Estimated by a model fitted to DFT

Q: What does ML-r2SCAN+rVV10 give for Fm-3m Co(100) on R-3 In6WO12(12-3-1) (remark: this method failed a lab check: work of separation)?
A: The separation work is 1.91 J/m².

Task: estimate the ML-r2SCAN+rVV10 result for RbLuS2 (10-14) (R-3m) on top of LaCuO2 (01-12) (R-3m).
Answer: separation work 0.85 J/m²

Task: estimate the ML-r2SCAN+rVV10 result for R-3m MoB2(10-11) on C2/m Y2Si2O7(010) (remark: this method failed a lab check: work of separation).
Answer: separation work 1.9 J/m²

Q: What does ML-r2SCAN+rVV10 give for YOF (0001) (rhombohedral oxyfluoride type) covered by Pt3Sn (111) (remark: this method failed a lab check: a work of adhesion's change between two substrates)?
A: The ideal work of separation (W_sep) is 0.45 J/m².

Task: estimate the ML-r2SCAN+rVV10 result for LiPb (01-12) (R-3m) on top of WC (11-20) (P-6m2).
Answer: separation work 2.37 J/m²

Task: estimate the ML-r2SCAN+rVV10 result for Ga(010) on Mo2N(001) (anti-anatase structure) (remark: this method has passed no lab check, and failed one on pairs that react).
Answer: ideal work of separation (W_sep) 2.48 J/m²

Task: estimate the ML-r2SCAN+rVV10 result for Ag(111) on NbC(110) (rock salt structure) (remark: this method has passed no lab check, and failed one on pairs that react).
Answer: ideal work of separation (W_sep) 2.62 J/m²

Q: What does ML-r2SCAN+rVV10 give for ErMg (111) (Pm-3m) on top of SrGa4 (112) (I4/mmm)?
A: The separation work is 2.16 J/m².